As2N4Y in Cmcm | ML-r²SCAN | ρλ: 34.9 ×10⁻¹⁶ Ω m²
KCuZrF7 in Cmcm | ML-r2SCAN shifted to the HSE06 gap | Abbe coefficient: 74
CsI7Y2 in Pnma | ML-r2SCAN+rVV10 | effective hole mass for density of states calculations: 2.73 m₀
C22H28Br2P4O2PdS2 in P-1 | ML-r2SCAN+rVV10 | effective hole mass for density of states calculations: 9.4 m₀